Cd4Ni6O15 [No. 47] was studied in ML-DFT (PBEsol), where its resistivity ρ at 300 K equals 50 uOhm cm. CaMg2Au4 [No. 139] was studied in ML-PBEsol+SOC, where its resistivity ρ at 300 K equals 13 uOhm cm. Ta6FeRu5 [No. 71] was studied in ML-DFT (r2SCAN), where its resistivity ρ at 300 K equals 59 uOhm cm. Within ML-DFT (PBEsol), TiCu2As2 [No. 164] is found to have a resistivity ρ at 300 K of 33 uOhm cm.